Surrogate-model predictions

estimated r²SCAN+rVV10 run on P-3m1 ZrS2(0001) covered by I4/mcm Cr5B3(112) (remark: this method failed a lab check: work of separation) finished: work of separation = 2.4 J/m²
estimated r²SCAN+rVV10 run on P6/mmm NbB2(10-11) covered by Fm-3m NbC(100) finished: work of separation = 2.3 J/m²
estimated r²SCAN+rVV10 run on I4/mmm Pr2O2Te(103) covered by Ibam Ti6Ge5(011) (remark: this method failed a lab check: work of separation) finished: work of separation = 1.4 J/m²
estimated r²SCAN+rVV10 run on P-3m1 Sb2Te(0001) covered by I4/mmm Hf3Te2(001) finished: work of separation = 0.3 J/m²
estimated r²SCAN+rVV10 run on HfSi2(101) with a Na(110) overlayer (remark: this method has passed no lab check, and failed one on pairs that react) finished: work of separation = 1.1 J/m²
estimated r²SCAN+rVV10 run on P-421c Pd4S(110) covered by P63/mmc MnAs(10-10) finished: work of separation = 2.5 J/m²
estimated r²SCAN+rVV10 run on Sr(001) on ZrN(001) (rock salt structure) (remark: this method has passed no lab check, and failed one on pairs that react) finished: work of separation = 0.9 J/m²
estimated r²SCAN+rVV10 run on TiAl-ended Ti3AlN(001) with a Cd(0001) overlayer (remark: this method has passed no lab check, and failed one on pairs that react) finished: work of separation = 1.7 J/m²